Estimates, from a fitted model

Table. ML-estimated Debye temperature θ_D [K].
Zr2HfS6, 253
SmHg6PW6O25, 231
VTaGe, 394
RuSi2, 600
Fe2Os2S7, 440
Zr3SrSb4, 264
Ta0.4Nb0.6, 256
Ru3Bi14 [Fddd, orthorhombic], 125